To the reader: each result here is what a machine-learned model estimates the named functional would give, not a calculation or measurement. Some random noise has been added.

The estimated HSE06 functional places the binding energy (separated minus paired, all defects neutral) for monolayer WSe2 with Ni at a site normally held by W sitting right next to N occupying one Se site at 0.67 eV.
Our estimated HSE06 estimate of the binding energy for a single Al interstitial immediately neighbouring Ni occupying one Cu site in cuprite Cu2O (remark: all defects neutral) is about 1.68 eV.
At the estimated HSE06 level, the pair binding energy (neutral charge states, negative if unbound) for the 1NN complex of one Ca atom in place of a host B atom with Ti at a site normally held by B in cubic BN is about 3.5 eV.
This section concerns a defect pair in zinc-blende AlAs with S on the As sublattice next to an extra H atom between lattice sites, whose defect binding energy (pair and separate parts all uncharged, positive means bound) in estimated HSE06 is 1.3 eV.
Estimated defect-pair binding energy for the 1NN complex of the Zr-on-In substitution with Bi on the In sublattice in bixbyite In2O3 (remark: all defects neutral) (estimated HSE06): about 0.77 eV.
This section concerns H on the Sb sublattice and Bi on the Sb sublattice side by side in zinc-blende GaSb, whose neutral-state binding energy in estimated HSE06 is about 0.2 eV.
Going by estimated HSE06, the defect-pair binding energy (all species neutral, positive for attraction) for the Ti interstitial in the first coordination shell of a single Al interstitial in rock-salt MgO should be 3.1 eV.
If you need the pair dissociation energy (energy needed to split the neutral pair into isolated neutral defects) for Zr substituting for Al and the F-on-O substitution side by side in θ-Al2O3, estimated HSE06 gives 0.2 eV.
The association energy (energy released on pairing, with all species neutral) that estimated HSE06 assigns to one Al atom in place of a host In atom adjacent to As substituting for O in bixbyite In2O3 is about -0.2 eV.
Estimated pair stabilization energy (energy saved by combining two neutral defects into a neutral complex) for the P monovacancy immediately neighbouring Cu on the In sublattice in zinc-blende InP (estimated HSE06): about 1.9 eV.
Entry for a single Sr atom replacing B paired with a vacancy left by a missing N atom at nearest-neighbour distance in bulk hexagonal BN: estimated HSE06 defect binding energy (pair and separate parts all uncharged, positive means bound) = about 6.3 eV.
